* amorphous SiO<sub>2</sub>–HfO<sub>2</sub> dielectric stack incorporating a layer of Sn–Ra–O with cation fractions of 75% Sn and 25% Ra: ML-r2SCAN (remark: a learned potential made the glass; this method failed a lab check; the HfO2 is largely crystalline) threshold shift -0.422 V
* CaBe<sub>3</sub>TiB<sub>3</sub>As<sub>3</sub>O<sub>18</sub> (P-6c2, hexagonal): ML-r2SCAN, quasi-harmonic to first order mean linear thermal expansion at 300 K by r2SCAN 1.7 10⁻⁶/K
* amorphous Hf58Co42 oxynitride with 39% N: ML-r2SCAN with HSE06's shift (remark: a learned potential made the glass; this method failed a lab check) estimated Tauc gap 3.17 eV
* amorphous 67Al<sub>2</sub>O<sub>3</sub>-33Ga<sub>2</sub>O<sub>3</sub> (mol%): ML-r2SCAN (remark: a learned potential made the glass) static dielectric constant 9.5
* amorphous 56HfO<sub>2</sub>-33GeO<sub>2</sub>-11SiO<sub>2</sub> (mol%): ML-r2SCAN (remark: a learned potential made the glass) static dielectric constant 12.3
* amorphous Si40Ge34Na26 oxide: ML-r2SCAN (remark: a learned potential made the glass) static dielectric constant 5.96
* ZnTe (110)/Ho<sub>2</sub>O<sub>3</sub> (110) stack, lattice match 2: ML-r2SCAN+rVV10 with HSE06 band edges (remark: 4f levels left out) valence offset (film less substrate) 2.14 eV
* Dy<sub>3</sub>Mg<sub>11</sub> (Immm, orthorhombic): ML-r2SCAN plasma frequency 3.37 eV
* Ca<sub>3</sub>W<sub>2</sub>O<sub>7</sub> (Cc, monoclinic): ML-r2SCAN+U shear modulus 67 GPa
* a-Sb<sub>61</sub>H<sub>24</sub>N<sub>15</sub> (density 2.211 g/cm³): ML-r2SCAN+rVV10 (remark: a learned potential made the glass) formation energy 0.09 eV/atom
* Fe<sub>65</sub>B<sub>25</sub>Zr<sub>10</sub> metallic glass: ML-r2SCAN (remark: a learned potential made the glass; the modulus is about 15% above a fully relaxed glass's) Young's modulus 169 GPa
* single-layer GeS on a Ni (111) electrode: ML-r2SCAN+rVV10 unrelaxed work of separation 2.14 J/m²
* amorphous 58.4ZnO-12.4In<sub>2</sub>O<sub>3</sub>-18GeO<sub>2</sub>-11.2SnO<sub>2</sub> (mol%): ML-r2SCAN+rVV10 (remark: a learned potential made the glass) Young's modulus 97 GPa
* Rb4MnF6 (R-3c), (0001) surface, from the bulk band edges: ML-HSE06 ionization potential 4.22 eV
* YSiMgAl (F-43m, cubic): ML-r2SCAN plasma frequency 4.89 eV
* Ca<sub>0.5</sub>Sr<sub>0.5</sub>SnO<sub>3</sub>/SrTiO<sub>3</sub> on a (001) CaTiO<sub>3</sub> substrate: an ML model of a dielectric-dependent hybrid+SOC (remark: this method failed a lab check) electron barrier from the first layer into the second -0.63 eV